To the reader: each result here is what a machine-learned model estimates the named functional would give, not a calculation or measurement. Some random noise has been added.

The ML-estimated r2SCAN result for the segregation energy (energy change on moving the dopant from inside the semiconductor to its most stable interface site) of interstitial Ni placed at the Hf5Ge3-on-Si(111) interface (remark: an idealized interface) is -1.1 eV.
System: interstitial hafnium complexed with the palladium interstitial in HfSiO4 (No. 141); functional: ML-estimated HSE06; E_bind (neutral defects, positive if bound): 2.4 eV.
With the ML-estimated r2SCAN+rVV10 functional, the relaxed film-substrate work of separation for a layer of Sr(001) on a substrate of rock salt-structured ZrC(001) with 1.0e15 H atoms per square centimetre sandwiched between them (remark: this method has passed no lab check, and failed one on pairs that react) works out to about 0.76 J m⁻².
With the ML-estimated r2SCAN+rVV10 functional, the relaxed separation work (lower of the values for leaving the impurity on the film or on the substrate) for Au(111) deposited over C impurities at 4.8e14 cm⁻² on Ti-terminated 211 MAX-structured Ti2SC(0001) (remark: this method has passed no lab check, and failed one on pairs that react) works out to 2.7 J m⁻².
The E_bind (neutral pair from neutral constituents, energy cost of separating the pair) obtained with ML-estimated HSE06 for a Si-for-O substitution neighboring Cr at an interstitial site in α-tin monoxide is 1.2 eV.
The value we adopt for the ML-estimated r2SCAN dopant segregation energy (positive if the dopant prefers the semiconductor interior to every interface site) of an interstitial C atom at the plane of contact between Sc0.9Si0.1O1.55 and Ge(001) (remark: an idealized interface; a learned potential made the glass) is -1.4 eV.
The value we adopt for the ML-estimated HSE06 binding energy (positive if they attract) (between neutral defects) of the (Cl_i–Va_Ti) defect complex in anatase titanium dioxide (I4_1/amd) is about 4.07 eV.
What does ML-estimated r2SCAN give for the interfacial work of separation (both surfaces relaxed, impurity retained by the one that binds it more strongly) of the Nb(110)/ζ-Fe2N-structured Mo2C(111) interface with H at 3/4 monolayer coverage (remark: not checked against measurements)? 2.6 J m⁻².
